# Predictions of a model fitted to DFT for possibly hypothetical materials (not calculations)

Compound, Method, Remark, Electron injection barrier [eV]
VTc(110) [Pm-3m]/ZnO₂H₂(001) [P2₁2₁2₁], ML-r2SCAN+rVV10 with HSE06 band edges, this method failed a lab check, 1.0